Estimated by a model fitted to DFT

P-3m1 CaMg2Sb2(0001) on Cmc21 Cs2S3(110) | ML-estimated r²SCAN+rVV10 | work of separation W_sep: 0.36 J/m^2
PaAs (100) (Fm-3m)/Ag (111) (Fm-3m) interface | ML-estimated r²SCAN+rVV10 | work of separation W_sep: 1.66 J/m^2